Surrogate-model predictions

- PaAs (100) [Fm-3m]/Au (111) [Fm-3m] interface: ML-estimated r2SCAN+rVV10 separation work 2.04 J m-2
- CrO2 (100) [P4_2/mnm]/Mo2N (001) [I4_1/amd] interface: ML-estimated r2SCAN+rVV10 separation work 2.92 J m-2
- P63/mmc Co(0001) on P-31m SrSb2O6(11-20): ML-estimated r2SCAN+rVV10 (remark: this method failed a lab check: work of separation) separation work 2.37 J m-2
- ScTe (10-10) [P6_3/mmc]/CaAgP (10-10) [P-62m] interface: ML-estimated r2SCAN+rVV10 (remark: this method failed a lab check: work of separation) separation work 1.29 J m-2
- Pb (001)/HfO2 (100) (polar orthorhombic hafnia structure) stack: ML-estimated r2SCAN+rVV10 (remark: this method failed a lab check: a work of adhesion's change between two substrates) ideal work of separation (W_sep) 0.45 J m-2
- Ba2Bi2O5 (100) [P2_1/c]/Cu2ZnSiS4 (010) [Pmn2_1] interface: ML-estimated r2SCAN+rVV10 separation work 0.68 J m-2
- P2/c ScNbO4(110) on P-4m2 InGaAs2(100) [zincblende (110)]: ML-estimated r2SCAN+rVV10 separation work 0.48 J m-2
- Sb2Te (0001) [P-3m1]/CdF2 (110) [Fm-3m] interface: ML-estimated r2SCAN+rVV10 (remark: this method failed a lab check: work of separation) separation work 0.46 J m-2
- BiVO4 (110) [C2/c]/MgSiN2 (120) [Pna2_1] interface: ML-estimated r2SCAN+rVV10 separation work 1.56 J m-2
- P63/mmc Ti(10-10) on Fm-3m Ni(111): ML-estimated r2SCAN+rVV10 separation work 5.21 J m-2
- Hf2Si (001) [I4/mcm]/Fe3Al (100) [Fm-3m] interface: ML-estimated r2SCAN+rVV10 separation work 4.62 J m-2
- ThNi2 (10-10) [P6/mmm]/LiTl (100) [Pm-3m] interface: ML-estimated r2SCAN+rVV10 separation work 2.22 J m-2
- WN (0001) [P-6m2]/Ta3Al2C (100) [P4_132] interface: ML-estimated r2SCAN+rVV10 separation work 5.96 J m-2
- Ag (111)/CaWO4 (001) (scheelite type) stack: ML-estimated r2SCAN+rVV10 (remark: this method failed a lab check: a work of adhesion's change between two substrates) ideal work of separation (W_sep) 0.47 J m-2
- Pnma PdGe(011) on P6/mmm HfB2(0001): ML-estimated r2SCAN+rVV10 separation work 3.75 J m-2
- RuSb2 (110) [Pnnm]/ScAl3C3 (0001) [P6_3/mmc] interface: ML-estimated r2SCAN+rVV10 separation work 1.83 J m-2
- GeTe (11-20) [R3m]/LaOS (110) [Cmce] interface: ML-estimated r2SCAN+rVV10 separation work 0.7 J m-2
- TiAl (101)/B2O3 (01−11) (trigonal boria type) stack: ML-estimated r2SCAN+rVV10 (remark: this method failed a lab check: a work of adhesion's change between two substrates) ideal work of separation (W_sep) 0.62 J m-2
- I4/mcm Ta2Si(211) on Pm-3m Ba3SnO(111): ML-estimated r2SCAN+rVV10 separation work 1.99 J m-2
- ScB2 (10-11) [P6/mmm]/Yb (100) [Fm-3m] interface: ML-estimated r2SCAN+rVV10 separation work 2.14 J m-2
- TiB2 (0001) [P6/mmm]/AgGaSe2 (103) [I-42d] interface: ML-estimated r2SCAN+rVV10 (remark: this method failed a lab check: work of separation) separation work 3.33 J m-2
- I4/mmm NbPd3(101) on Fm-3m Mg2Si(111): ML-estimated r2SCAN+rVV10 (remark: this method failed a lab check: work of separation) separation work 2.67 J m-2
- ScPt (110) [Pm-3m]/Rh (111) [Fm-3m] interface: ML-estimated r2SCAN+rVV10 separation work 4.27 J m-2
- TaN (11-20) [P-62m]/Ti3Se4 (10-10) [P6_3/m] interface: ML-estimated r2SCAN+rVV10 separation work 1.89 J m-2